# Properties predicted by machine learning

1. (001) LiHg2InS4 surface (I-42m): ML-r2SCAN ionization energy 6.12 eV
2. (10-14) BaMn(CO3)2 surface (R-3): ML-r2SCAN+U ionization energy 5.11 eV
3. NaAl6AgTe6S8 (C2/m), (100) surface: ML-r2SCAN+rVV10 ionization energy 5.00 eV
4. (010) YTa3W2MoO12 surface (P21/m): ML-r2SCAN+rVV10 ionization energy 4.00 eV
5. (010) ordered Mg0.25Zn0.75O surface (Pmn21): ML-r2SCAN ionization energy 6.17 eV
6. (121) YFeO3 surface (Pnma): ML-r2SCAN ionization energy 5.68 eV
7. (100) KInSe2 surface (C2/c): ML-r2SCAN+rVV10 ionization energy 5.29 eV
8. Ba2ErCu3O6 (P4/mmm), (112) surface: ML-r2SCAN+rVV10 (remark: 4f levels left out) ionization energy 4.11 eV
9. (0001) Ra2H3Cl surface (P-3m1): ML-r2SCAN+rVV10 ionization energy 5.08 eV
10. NaLi(NO3)2 (I-42d), (110) surface: ML-r2SCAN ionization energy 7.20 eV
11. (010) Rb4Au3Br surface (Cmcm): ML-r2SCAN+rVV10 ionization energy 2.75 eV
12. (010) Li2Pd2O5 surface (Ccc2): ML-r2SCAN ionization energy 5.82 eV